# Learned estimates of DFT results for real and hypothetical materials (not simulated directly)

Compound	Functional	Density [g/cm³]
amorphous Si51Al44La5 oxide	an ML model of a learned potential	2.67
amorphous La$_{0.55}$Si$_{0.24}$Ti$_{0.21}$O$_{1.725}$	an ML model of a learned potential	5.10
amorphous Ga$_{0.08}$Ge$_{0.16}$Se$_{0.24}$S$_{0.52}$	an ML model of a learned potential	3.01
amorphous Si94Al6 oxynitride with 35% N	an ML model of a learned potential	2.60
amorphous As69La23Y8 oxide	an ML model of a learned potential	4.43
amorphous Y$_{0.59}$Si$_{0.41}$O$_{1.705}$	an ML model of a learned potential	4.16
amorphous silicon tantalum aluminum oxynitride (Ta/(Si+Ta+Al) = 0.11, Al/(Si+Ta+Al) = 0.07, N/(N+O) = 0.35)	an ML model of a learned potential	3.30
amorphous Ge$_{0.31}$Se$_{0.48}$S$_{0.21}$	an ML model of a learned potential	3.46